Machine-learning estimates, not calculations

Crystal & Symmetry & System & Functional & Result \\
\hline
hexagonal GeO2 & - & Li_i–B_Ge complex & surrogate HSE06 hybrid DFT & binding energy (positive if they attract) (B_Ge(0) + Li_i(+1) → B_Ge–Li_i(+1)) 0.54 eV \\
rhombohedral LaAlO3 & - & V_O–Zn_Al complex & estimated HSE06 hybrid DFT & binding energy (positive if they attract) (Fermi level at the valence band's top) 0.02 eV \\
hafnium zirconium oxide (HfZrO4) & Pc & Si_O–Na_Hf complex, an ordered alloy & ML-HSE06 hybrid DFT & binding energy (positive if they attract) (Na_Hf(-3) + Si_O(+4) → Na_Hf–Si_O(+1)) 3.53 eV \\
zinc blende SiGe & - & Fe_i–Bi_Si complex, an ordered alloy & estimated HSE06 hybrid DFT & binding energy (positive if they attract) (Bi_Si(+1) + Fe_i(+1) → Bi_Si–Fe_i(+2)) -0.23 eV \\